Rough figures, taken from calculations and perturbed at random

corundum (Al<sub>2</sub>O<sub>3</sub>), magnesium–fluorine complex (MgAl–FO) by approximate hybrid DFT (HSE06) → binding energy E<sub>b</sub> (isolated defects minus complex) for Fermi level at the conduction band minimum -0.21 eV
ferroelectric orthorhombic HfO<sub>2</sub>, lanthanum–fluorine complex (LaHf–FO) by approximate hybrid DFT (HSE06) → binding energy E<sub>b</sub> (isolated defects minus complex) for (F<sub>O</sub>-La<sub>Hf</sub>)′′ formed from F<sub>O</sub>′ + La<sub>Hf</sub>′ 0.43 eV
alpha-quartz SiO<sub>2</sub> in #154, fluorine–zirconium complex (F<sub>i</sub>–Zr<sub>Si</sub>) by approximate hybrid DFT (HSE06) (remark: Zr_Si–F_i(+1) can rearrange into a lower defect; Zr_Si–F_i can rearrange into a lower defect; the host may rearrange around Zr_Si–F_i(+1); F_i(+1) can rearrange into a lower defect; F_i can rearrange into a lower defect) → binding energy E<sub>b</sub> (isolated defects minus complex) for (Zr<sub>Si</sub>-F<sub>i</sub>)<sup>•</sup> formed from Zr<sub>Si</sub><sup>×</sup> + F<sub>i</sub><sup>•</sup> 0.71 eV
wurtzite GaN in P63mc, As on N's site next to Cd on Ga's site by approximate hybrid DFT (HSE06) (remark: As_N–Cd_Ga can rearrange into a lower defect) → binding energy E<sub>b</sub> (isolated defects minus complex) for (As<sub>N</sub>-Cd<sub>Ga</sub>)′ formed from As<sub>N</sub><sup>×</sup> + Cd<sub>Ga</sub>′ -0.06 eV
c-Si, germanium–vacancy pair (VSi–GeSi) by approximate hybrid DFT (HSE06) → binding energy E<sub>b</sub> (isolated defects minus complex) for Fermi level at the valence band maximum 0.15 eV
4H-SiC in #186, boron–boron complex (BC–BC) by approximate hybrid DFT (HSE06) → binding energy E<sub>b</sub> (isolated defects minus complex) for (B<sub>C</sub>-B<sub>C</sub>)<sup>×</sup> formed from B<sub>C</sub><sup>×</sup> + B<sub>C</sub><sup>×</sup> 1.01 eV